# Neural-network predictions

compound & method & remark & effective metal work function [eV] \\
\hline
interface between MgV and amorphous Al$_{2}$O$_{3}$ & ML-r²SCAN & a learned potential made the glass; this method failed a lab check & 3.41 \\
interface between crystalline HfMoC$_{2}$ and amorphous SiO$_{2}$ & ML-r²SCAN & a learned potential made the glass; this method failed a lab check & 3.94 \\